At the ML-r2SCAN+rVV10 with HSE06 band edges level, an orthorhombic ScGe2(010)/orthorhombic SrZrO3(001) Schottky contact (remark: this method failed a lab check) shows a Schottky barrier Φ_n of 0.81 eV.
At the ML-r²SCAN level, Ag3V (space group Pm-3m) shows an intrinsic resistivity at 300 K of 23.1 μΩ-cm.